cubic caesium iodide (Fm3̄m), (100) surface plane / ML-DFT-r2SCAN / ionization potential 5.72 eV
tetragonal ordered ZnTe₀.₅S₀.₅ (P4̄m2), (112) surface plane / ML-r2SCAN+rVV10 / ionization potential 5.69 eV
monoclinic SnC₆Sb₂H₁₈Cl₄ (P2₁/c), (100) surface plane / ML-r2SCAN+rVV10 / ionization potential 6.11 eV
trigonal Li₄CoFeS₄ (P3m1), (112̄0) surface plane / ML-r2SCAN+rVV10 / ionization potential 4.40 eV